Estimated by a model fitted to DFT

ML-HSE06 predicts that Sb substituting for Si adjacent to substitutional Y on the Si site in silicon has a binding energy of the complex formed via Sb_Si(+1) + Y_Si(+1) → Sb_Si–Y_Si(+2) of 0.17 eV.
estimated HSE06 predicts that Sn on C's site next to Ti on Si's site in 4H-SiC has a binding energy of the complex formed via Sn_C(+2) + Ti_Si(0) → Sn_C–Ti_Si(+2) of 0.91 eV.
ML-HSE06 gives Na substituting for Si adjacent to N at an interstitial site in quartz (SiO2) (space group P3221) a binding energy with the Fermi level at the valence band's top of 1.72 eV.
ML-predicted HSE06 gives a complex of Te in place of one O atom and interstitial Ni in theta-Al2O3 a fixed-charge binding energy (q = +2) of 0.72 eV.
estimated HSE06 gives a nearest-neighbor pair of Sn in place of one Cd atom and a Br_Te substitution in zinc-blende CdTe (space group F-43m) a binding energy of the +3 complex of -0.7 eV.
ML-HSE06 gives Sn substituting for Hf paired with the Cr interstitial at nearest-neighbour distance in monoclinic HfO2 (space group P21/c) an energy released by the reaction Sn_Hf(-1) + Cr_i(0) → Sn_Hf–Cr_i(-1) of 0.71 eV.
ML-estimated HSE06 gives the Li_Sn substitutional defect next to Zn at a site normally held by Sn in rutile SnO2 (space group P42/mnm) a charge-conserving binding energy for Li_Sn(+1) + Zn_Sn(0) → Li_Sn–Zn_Sn(+1) of 1.75 eV.
surrogate HSE06 predicts that a complex of antimony replacing a germanium atom and an extra, interstitial nickel atom in diamond-cubic Ge (space group Fd-3m) has a complex binding energy with E_F at mid-gap of -0.07 eV.
estimated HSE06 predicts that one Sn atom in place of a host Sc atom next to the Ga_Sc substitutional defect in bixbyite Sc2O3 has a fixed-charge binding energy (q = +1) of 0.1 eV.
ML-r2SCAN predicts that S_O + V_O complex in charge state -2 in ZrO2 (monoclinic) has a kinetic barrier to long-range diffusion of 2.99 eV.
ML-predicted HSE06 gives the H interstitial [+1] in LaAlO3 (rhombohedral) a rate-limiting migration barrier of 0.81 eV.
ML-predicted HSE06 gives Li on the Zn sublattice paired with Cu on the Zn sublattice at nearest-neighbour distance in zinc-blende ZnS (remark: shallow levels aren't counted) a location of ε(0/-1) above the valence band edge of 0.48 eV.